| crystal | symmetry | theory | interband ε2 (1 eV) |
|---|---|---|---|
| Y4NbGaRu2Pt3C3 | P4mm | ML-r2SCAN | 31.4 |
| Ca2PtTiAl4 | Amm2 | ML-r2SCAN | 27.8 |
| Ca4MnIr | C2/c | ML-r2SCAN | 29.9 |
| Al3Co24Si4Ge | P21/m | ML-r2SCAN | 35.4 |
| Lu4Mg3Pd2 | C2/m | ML-r2SCAN | 37.3 |
| Y4SnGeC | Cmcm | ML-r2SCAN | 18.7 |
| CaPtZn4 | Cmcm | ML-r2SCAN | 48.8 |
| Ti6CrC2 | P-62m | ML-r2SCAN | 39.6 |
| La3Pd8Au | R3m | ML-r2SCAN | 33.0 |
| SrLaGaSi | R3m | ML-r2SCAN | 20.3 |
| Hf2Ti5SbPt12 | C2/m | ML-r2SCAN | 37.3 |
| Ba3ZnSi3 | Imm2 | ML-r2SCAN | 13.8 |